Ac3 Bi4 O12 Y1(001) (space group Pnma, No. 62), from the bulk band edges by ML-HSE06 hybrid DFT => valence band maximum below the vacuum level 4.84 eV
GaAs0.4375Sb0.5625/In0.6875Al0.3125As0.375Sb0.625 heterojunction on a (001) AlP substrate by ML-HSE06 + spin-orbit coupling (remark: this method failed a lab check) => CBO (In0.6875Al0.3125As0.375Sb0.625 relative to GaAs0.4375Sb0.5625) -0.38 eV